# Values estimated by a neural network for known or invented materials (not calculations)

[ML-BEEF-vdW, on RPBE's structures] Co4S3 (R-3m), (0001)-oriented surface: H adsorption energy (BEEF-vdW) = 0.18 eV
[ML-r2SCAN] CsCr(CO3)2 (R-3), (10-14) surface: VBM depth below vacuum = 5.38 eV